Machine-learning estimates for possibly hypothetical materials (not first-principles results)

Crystal	Theory	Remark	Mass density [g/cm^3]
amorphous AlNbZrOx (Al:Nb:Zr = 53:45:2)	ML-r2SCAN+rVV10	a learned potential made the glass	4.03